Provenance: each value below was estimated by a machine-learned model emulating the named method, and none was calculated or measured. Some random noise has been added.

The ML-estimated HSE06 value of the binding energy (positive if they attract) (between neutral defects) for Ag on Hf's site next to interstitial F in HfSiO4 (I41/amd) is about 0.73 eV.
The ML-estimated HSE06 functional places the binding energy (positive if they attract) (between neutral defects) for the Ba-Co pair (Ba_Al–Coᵢ) in B3 aluminium arsenide at 1.69 eV.
If ML-estimated HSE06 is used for platinum at an interstitial site complexed with niobium at an interstitial site (Pt_i–Nb_i) in alpha-quartz SiO2, the resulting pair binding energy for neutral pair from neutral constituents (positive means attraction) is 2.8 eV.
Turning to Pd on the W sublattice next to an adsorbed Cl atom in single-layer tungsten diselenide (remark: all defects neutral), the ML-estimated HSE06 binding energy amounts to about 1.83 eV.
Result for the H_O-Bi_O complex in cuprite cuprous oxide, ML-estimated HSE06 level, complex binding energy (positive = bound) for neutral pair from neutral constituents: 0.7 eV.
Next is La on In's site next to P on O's site in bixbyite In2O3 (Ia-3), where ML-estimated HSE06 puts the association energy (positive if bound) for neutral defects at -0.3 eV.
